Within ML-r2SCAN+rVV10, Mo16H20N6O8Zn (P-1) is found to have an estimated band gap of 0.15 eV.